Properties predicted by machine learning for materials that may not exist

hexagonal intermetallic MnAg5 (10-11) (#182); ML-r²SCAN+rVV10; workfunction 4.30 eV
Ba(110) coating on wurtzite-type GaN(10−10); ML-r²SCAN+rVV10 with HSE06 band edges; Schottky barrier to the conduction band 0.98 eV
HfSi2 on Ga2AsSb(110); ML-r2SCAN; γ_int 0.69 J m⁻²
Cu3IrSi6 (R-3m); ML-r2SCAN; estimated E_g 0.00 eV
HfRu on amorphous HfSiO4, with 7 interfacial O atoms per nm²; ML-r2SCAN (remark: a learned potential made the glass); unrelaxed W_ad 2.47 J m⁻²
monoclinic Sr2BiSbO6 (#12), single Sb ↔ Sr site swap, charge: 0; ML-r2SCAN; defect formation energy E_form of a closely spaced antisite pair 3.02 eV
amorphous Sc0.8Ti0.2O1.6/ML WSe2 interface; ML-r²SCAN with hybrid band edges (remark: a learned potential made the glass; this method failed a lab check); conduction band offset (Sc0.8Ti0.2O1.6 relative to WSe2) 1.40 eV
orthorhombic sodium radium hydride (Na3RaH5) (#63); ML-r2SCAN; hole mass 1.31 m0
orthorhombic GdB2C (#55); ML-r2SCAN; ΔH_f -0.57 eV atom⁻¹
LaMg3Zr3In4Sn2 (C2/m), (312) surface; ML-r2SCAN; workfunction 3.85 eV
monoclinic tin telluride (SnTe5) (#10), (001) surface plane; ML-RPBE; DFT (RPBE) adsorption energy for H* 0.40 eV
Y2Cu2NiSnSe9 (P3m1); ML-r²SCAN+rVV10; modulus of rigidity (G) 16.8 GPa
stannite Cu2ZnSnS4, Al-for-Zn substitution (Al_Zn); ML-HSE06 (remark: further charges may be stable); ε(+1/0) − E_v 1.11 eV
cubic CsH(100)/hexagonal Li3P(10-11) interface; ML-r²SCAN+rVV10 with HSE06 band edges; E_v(CsH) - E_v(Li3P) -1.57 eV
orthorhombic ZnYNOF6 (010) (#62); ML-r²SCAN+rVV10; surface energy σ 0.52 J m⁻²
ML SnSe supported on Fe(110); ML-r²SCAN+rVV10 with HSE06 band edges (remark: this method failed a lab check); Schottky barrier to the conduction band 0.76 eV
rhombohedral rubidium zinc phosphide (Rb4ZnP2) (#166), P interstitial (P_i); ML-r²SCAN+rVV10 with HSE06 band edges (remark: further charges may be stable); ε(0/-1) − E_v 1.01 eV
tetragonal intermetallic Ru2MnSn (103) (#139); ML-RPBE; DFT (RPBE) adsorption energy for O* -0.12 eV
a-Hf-Sc-Ta-O (cation ratio Hf:Sc:Ta = 80:14:6); ML-r²SCAN with HSE06's shift (remark: a learned potential made the glass; this method failed a lab check); estimated Tauc optical gap 5.24 eV
triclinic Cs2TiSe2Te (#2); ML-r²SCAN+rVV10; electron band mass 5.1 m0
triclinic BaLaGaAu3S6 (#1); ML-r2SCAN; static k value 15.8
orthorhombic lithium barium aluminum phosphide (Li4BaAl2P4) (#71), P-on-Al antisite defect (P_Al), defect formation energy minimized over growth conditions; ML-r²SCAN with HSE06 band edges (remark: further charges may be stable); defect formation enthalpy with the Fermi energy at midgap 1.53 eV
trigonal intermetallic Al3Cu2Sn2Pd3 (#156); ML-r2SCAN; ΔH_f -0.45 eV atom⁻¹
Cr2Fe3Si5 (P4/mnc); ML-r2SCAN; ΔH_f -0.20 eV atom⁻¹